Formula	Symmetry	Theory	Crystal binding energy relative to isolated atoms [eV per atom]
orthorhombic ordered Th3Mg2Mo0.75W0.25	Cmcm	ML-DFT (r2SCAN)	4.5